Ca8Cr5W3O24 [P-1] by ML-r2SCAN+U → estimated band gap with spin-orbit coupling 1.5 eV
AuCuSe [F-43m] by ML-DFT-r2SCAN → estimated band gap with spin-orbit coupling 0.0 eV
V7Mn6Fe2 [P2/m] by ML-DFT-r2SCAN → estimated band gap with spin-orbit coupling 0.0 eV
Tl5BiF8 [I-4m2] by ML-DFT-HSE06 → estimated band gap with spin-orbit coupling 3.7 eV